Surrogate-model predictions

With ML-estimated r2SCAN+rVV10, we obtain for tetragonal Pb2ZrTiO6(110) [perovskite (100)]/monoclinic CaAl4O7(110) a work of separation per unit area of 1.9 J/m2.